Surrogate-model predictions for possibly hypothetical materials (not calculations):

With ML-r2SCAN+rVV10, we obtain for C8H8MgF6N4As (P-1, No. 2) a magnetization M of 0.000 Bohr magnetons per atom.
Calculations on K2Se (Fm-3m, No. 225) with ML-r2SCAN and r2SCAN+rVV10 yield an optical reflectivity at photon energies below Eg of 0.076.
With ML-r2SCAN+rVV10, we obtain for YScZrO5 (P31m, No. 157) a longitudinal wave speed cL of 7.30 km/s.
Calculations on Sc4PdO7 (C2/m, No. 12) with ML-r2SCAN yield a universal anisotropy index A^U of 1.54.
With ML-r2SCAN, we obtain for matlockite-type NdOCl (remark: 4f moments left out) a magnetization M of 0.000 Bohr magnetons per atom.
With ML-r2SCAN+rVV10, we obtain for yttrium orthovanadate (110) covered by lead (001) (remark: this method failed a lab check) a contact angle of 104 deg.
With ML-r2SCAN+U and HSE06, we obtain for Sr2VOF6 (Cc, No. 9) a max. thickness-shear k² of 3.3 %.
Calculations on Ag3ScAs2 (P-3m1, No. 164) with ML-r2SCAN yield an electron Fröhlich parameter αe of 0.352.
With ML-r2SCAN+rVV10, we obtain for a-GaHfOx (Ga:Hf = 95:5) (remark: a learned potential made the glass) an avg. bond length of 1.907 Å.
With ML-r2SCAN+rVV10 with HSE06 band edges, we obtain for C on Sb's site in CdSnSbP (Cc) (remark: further charges may be stable) an Ec − ε(0/-) of 0.59 eV.
With ML-r2SCAN, we obtain for La3Ag4Au2 (C2/m, No. 12) a colour parameter L* of 81.3.
Calculations on Na2In2Si3Ge5O20 (R-3m, No. 166) with ML-r2SCAN yield a transverse acoustic velocity of 3.70 km/s.